ML estimates for known or invented materials.

With ML-r2SCAN, we obtain for an orthorhombic Ca₃Si(100) slab (space group Pnma, no. 62) a work function of 2.51 eV.
Calculations on the interface of β-AlGaO₃ with β-Al₁.₅Ga₀.₅O₃ grown on β-In₀.₂₅Ga₁.₇₅O₃(001) with an ML model of a dielectric-dependent hybrid with spin–orbit coupling (remark: this method failed a lab check) yield a hole barrier from the first layer into the second of 0.19 eV.